Estimates, from a fitted model

Columns: ML-estimated average atomic volume [Å³]; ML-estimated shear modulus G [GPa]; ML-estimated hardness [HV]; ML-estimated θ_D [K]; ML-estimated melting point [kelvin]
EuPdSi: 22 32.2 410 225 1400
C6H8CuN3: 10.2 8.3 200 314 480
Rb3TiO4F3: 17.1 15.3 170 253 890
C3TeO6: 15.2 8.9 280 226 510
In5S8: 23 22.3 250 246 1300
TiAs2H14C5O2F4: 10.4 6.0 150 253 390
Ba2ScReO6: 13.6 80 1100 451 2300
H15PtRhN5Cl5: 11.5 11.0 130 274 530
Sc3PbAu: 22 43.2 430 260 1600
Al4Cr3Ni3: 12.8 77 669 499 1600
Ca4SmY3O10: 14.5 65 800 487 2200
YHO2: 11.1 50 521 473 1600
KLi2MnO4: 12.3 26.1 420 415 1200
La5S3: 28 29.8 270 219 1900
Ba2Li2InP3: 25 29.7 390 294 1400
RbLaB3As7O24: 13.6 32.0 574 387 1200